Machine-learning estimates for possibly hypothetical materials

Q: What does ML-r2SCAN shifted to the HSE06 gap give for BeZnGe2S4 [I-42m, no. 121]?
A: The static index of refraction (electronic only) is 2.88.

Q: What does ML-r2SCAN+rVV10 shifted to the HSE06 gap give for Rb2CsAlBr6 [P-3m1, no. 164]?
A: The static index of refraction (electronic only) is 1.71.

Q: What does ML-r2SCAN shifted to the HSE06 gap give for ScZnF5 [P21/c]?
A: The static index of refraction (electronic only) is 1.476.

Q: What does ML-r2SCAN+U shifted to the HSE06 gap give for Au3Al2CrO9 [P-3m1, no. 164]?
A: The static index of refraction (electronic only) is 2.46.

Q: What does ML-r2SCAN+rVV10 shifted to the HSE06 gap give for C7Pb8ClNO3Mo [Cc, no. 9]?
A: The static index of refraction (electronic only) is 2.82.

Q: What does ML-r2SCAN+rVV10 shifted to the HSE06 gap give for Ca2MgHfSe5 [Cmc21, no. 36]?
A: The static index of refraction (electronic only) is 2.60.

Task: estimate the ML-r2SCAN+U shifted to the HSE06 gap result for KMnHV3O10 [P-1, no. 2].
Answer: static index of refraction (electronic only) 2.03

Q: What does ML-r2SCAN+rVV10 shifted to the HSE06 gap give for Ca10Be3Cd2As10 [P1, no. 1]?
A: The static index of refraction (electronic only) is 2.98.

Q: What does ML-r2SCAN shifted to the HSE06 gap give for Na3LiTi2S6 [C2/m, no. 12]?
A: The static index of refraction (electronic only) is 2.72.

Q: What does ML-r2SCAN+rVV10 shifted to the HSE06 gap give for C16H15N3S2 [P-1, no. 2]?
A: The static index of refraction (electronic only) is 1.88.

Task: estimate the ML-r2SCAN shifted to the HSE06 gap result for RbSrLiMg3Te2O9 [P42/mnm, no. 136].
Answer: static index of refraction (electronic only) 1.90

Q: What does ML-r2SCAN+rVV10 shifted to the HSE06 gap give for Cs2KHoCl6 [Fm-3m, no. 225]?
A: The static index of refraction (electronic only) is 1.64.